1. PdCaO$_{3}$ (space group Pnma): ML-hybrid DFT (HSE06) high-frequency dielectric constant ε$_{∞}$ 9.9
2. Bi in Co at 450 K: ML-DFT (r2SCAN) Gibbs energy of GB segregation -1.07 eV
3. Nb(110)/CdSiAs$_{2}$(110) stack: ML-r2SCAN+rVV10 with HSE06 band edges (remark: this method failed a lab check) Φ$_{Bn}$ 0.49 eV
4. cubic GeTe(100) covered by Fe$_{3}$O$_{4}$(100), coincidence cell 3: ML-r2SCAN+rVV10 (remark: this method failed a lab check) work of interfacial separation 0.90 J/m^2
5. MoCd$_{2}$MgLa$_{2}$O$_{8}$ (space group P6$_{3}$): ML-hybrid DFT (HSE06) high-frequency dielectric constant ε$_{∞}$ 4.54
6. GaAl3As4 (space group P-43m), interstitial Cu, in the growth that favours it most: ML-r2SCAN with HSE06 band edges (remark: further charges may be stable) defect formation energy at mid-gap 1.39 eV
7. P63/mmc MnTe(11-20) on F-43m ZnS(110): ML-r2SCAN+rVV10 with HSE06 band edges valence-band edge of the film above that of the substrate 1.71 eV
8. Ta$_{2}$Se contact to 1L GaTe: ML-r2SCAN+rVV10 unrelaxed interfacial cleavage energy 0.27 J/m^2